Crystal & Space group & System & Method & Remark & Result \\
\hline
AsBeK$_3$Na$_2$P$_2$Zn & Cmcm & - & ML-r2SCAN0 & - & formation energy -0.60 eV per atom \\
GaInO$_3$ & P6$_3$/mmc & zinc atom occupying an indium lattice site (Zn$_{\mathrm{In}}$), in the growth that favours it most & ML-r2SCAN with HSE06 band edges & further charges may be stable & formation energy with Fermi level in mid gap 1.76 eV \\
Hf16Al3In12FeC8 & Cmc21 & - & ML-r2SCAN+rVV10 & - & shear modulus 76 GPa \\
trisodium arsenide (Na$_3$As) & P6$_3$/mmc & gadolinium atom occupying a sodium lattice site (Gd$_{\mathrm{Na}}$) & ML-HSE06 & further charges may be stable; 4f levels left out & transition level above valence band (0/-1) 1.34 eV \\
Sb$_2$Se$_2$Te & R$\bar{3}$m & (10$\bar{1}$7) slab & an ML model of the study of adsorption in HSE06+D4 (starting from r2SCAN's structures) & - & adsorption energy of CO by HSE06+D4 -0.17 eV \\
Tl3P11 & Cm & - & ML-r2SCAN+rVV10 & - & static dielectric constant 17.8 \\
In$_6$Ni$_4$O$_{13}$ & Iba2 & - & ML-HSE06 & - & estimated band gap 1.72 eV \\
glassy tin silicon indium oxide (Sn$_{0.66}$Si$_{0.24}$In$_{0.1}$O$_{1.95}$) & - & - & ML-r2SCAN with HSE06's shift & a learned potential made the glass; this method failed a lab check & estimated Tauc gap 2.76 eV \\
LaAl$_{0.5}$Sc$_{0.5}$O$_3$/SrSnO$_3$ heterojunction (substrate: K$_{0.5}$Ag$_{0.5}$Ta$_{0.75}$Sb$_{0.25}$O$_3$(001)) & - & - & an ML model of a dielectric-dependent hybrid + SOC & this method failed a lab check & electron barrier from the first layer into the second -2.51 eV \\
B$_3$Fe$_2$Ga$_4$N$_8$O$_4$ & P2$_1$ & - & ML-r2SCAN+U & - & estimated band gap 0.33 eV \\
ordered CuTe$_{0.5}$S$_{0.5}$ & P$\bar{4}$m2 & - & ML-r2SCAN+rVV10 & - & bulk modulus 78 GPa \\
CsBaTiTaO6 & Pmc21 & - & ML-r2SCAN & without LO-TO splitting & highest zone-center phonon 854 cm⁻¹ \\